# Properties predicted by machine learning for possibly hypothetical materials (not simulated directly)

Compound	Functional	Remark	Young's modulus [GPa]
amorphous Si0.71Y0.21La0.08O1.087N0.512	ML-r2SCAN+rVV10	a learned potential made the glass	113
amorphous Si₁₂.₁W₁₁.₅Zr₅.₉O₇₀.₅	ML-r2SCAN+rVV10	a learned potential made the glass	48.5
amorphous Si26C66H8 (at.%, density 2.632 g/cm³)	ML-r2SCAN+rVV10	a learned potential made the glass	246
amorphous Sn57In26Al17 oxide	ML-r2SCAN+rVV10	a learned potential made the glass	128
amorphous (WO3)0.89(TeO2)0.11	ML-r2SCAN+rVV10	a learned potential made the glass	39.7
amorphous (ZnO)0.684(WO3)0.135(GeO2)0.145(Al2O3)0.036	ML-r2SCAN+rVV10	a learned potential made the glass	80
amorphous Fe71Y13B16	ML-r²SCAN	a learned potential made the glass; the modulus is about 15% above a fully relaxed glass's	116
amorphous (Y2O3)0.89(La2O3)0.11	ML-r2SCAN+rVV10	a learned potential made the glass	105
amorphous Ti19Se37S44	ML-r2SCAN+rVV10	a learned potential made the glass	21.2
amorphous Si0.65Al0.35O0.513N0.874	ML-r2SCAN+rVV10	a learned potential made the glass	198
amorphous Fe63Cr7C11N19	ML-r²SCAN	a learned potential made the glass; the modulus is about 15% above a fully relaxed glass's	159
amorphous Cr90Y10 (at.%, density 3.440 g/cm³)	ML-r2SCAN+rVV10	a learned potential made the glass	249
amorphous (GeO2)0.75(TeO2)0.25	ML-r2SCAN+rVV10	a learned potential made the glass	48.4
amorphous Si₂₅.₈Ca₅Al₅O₆₄.₂	ML-r2SCAN+rVV10	a learned potential made the glass	70
amorphous In48Zn39Cr13 oxide	ML-r2SCAN+rVV10	a learned potential made the glass	99
amorphous Si71Sr29 oxide	ML-r2SCAN+rVV10	a learned potential made the glass	62
amorphous Hf40Sc25Al22La13 oxide	ML-r2SCAN+rVV10	a learned potential made the glass	131
amorphous Ge12Si10Se78	ML-r2SCAN+rVV10	a learned potential made the glass	12.2
amorphous (HfO2)0.87(Ta2O5)0.13	ML-r2SCAN+rVV10	a learned potential made the glass	139
amorphous Bi22In5Se73	ML-r2SCAN+rVV10	a learned potential made the glass	19.9
amorphous (HfO2)0.757(Al2O3)0.183(ZnO)0.059	ML-r2SCAN+rVV10	a learned potential made the glass	152
amorphous Fe37Co30Ta14B19	ML-r²SCAN	a learned potential made the glass; the modulus is about 15% above a fully relaxed glass's	180
amorphous W34Hf28Ge19B19	ML-r²SCAN	a learned potential made the glass; the modulus is about 15% above a fully relaxed glass's	176
amorphous Ti9Ge31Te47Se13	ML-r2SCAN+rVV10	a learned potential made the glass	25.2
amorphous In17Ge36Te36Se11	ML-r2SCAN+rVV10	a learned potential made the glass	32.3
amorphous In11Sb48Te18S23	ML-r2SCAN+rVV10	a learned potential made the glass	28.3
amorphous Ni68Cu19Hf13	ML-r²SCAN	a learned potential made the glass; the modulus is about 15% above a fully relaxed glass's	118
amorphous Si56La27Zr17 oxide	ML-r2SCAN+rVV10	a learned potential made the glass	78
amorphous Fe67Al27Ti6	ML-r²SCAN	a learned potential made the glass; the modulus is about 15% above a fully relaxed glass's	136
amorphous Zr71Zn29 oxide	ML-r2SCAN+rVV10	a learned potential made the glass	129
amorphous P68Ni32 oxynitride with 39% N	ML-r2SCAN+rVV10	a learned potential made the glass	104
amorphous Si18C70H12 (at.%, density 2.629 g/cm³)	ML-r2SCAN+rVV10	a learned potential made the glass	269